Surrogate-model predictions

P-6m2 NbN(10-10) on Pnnm RuSb2(010) was studied in ML-predicted r2SCAN+rVV10 (remark: this method failed a lab check: work of separation), where its interfacial work of separation equals 0.86 J/m². the P6/mmm HfB2(0001)/Cmcm CaSO4(001) interface was studied in ML-predicted r2SCAN+rVV10 (remark: this method failed a lab check: work of separation), where its interfacial work of separation equals 0.95 J/m². the I4/mcm Fe2B(101)/Fm-3m Ni(110) interface was studied in ML-predicted r2SCAN+rVV10, where its interfacial work of separation equals 4.8 J/m². La(111) on ZnO(10−10) (wurtzite structure) was studied in ML-predicted r2SCAN+rVV10 (remark: this method failed a lab check: a work of adhesion's change between two substrates), where its interfacial work of separation equals 2.13 J/m². I4/mmm Pt2Si(112) on P-3m1 Pr2O3(0001) was studied in ML-predicted r2SCAN+rVV10 (remark: this method failed a lab check: work of separation), where its interfacial work of separation equals 1.44 J/m². the Fm-3m Rh(110)/Cmcm YSi(001) interface was studied in ML-predicted r2SCAN+rVV10, where its interfacial work of separation equals 4.25 J/m². Pm-3m ScPt(111) on Pm-3m ThTe(111) was studied in ML-predicted r2SCAN+rVV10, where its interfacial work of separation equals 2.83 J/m². Within ML-predicted r2SCAN+rVV10, the P4/mmm BaNb4O6(001)/Fd-3m Ca2Nb2O7(110) interface (remark: this method failed a lab check: work of separation) is found to have an interfacial work of separation of 1.09 J/m².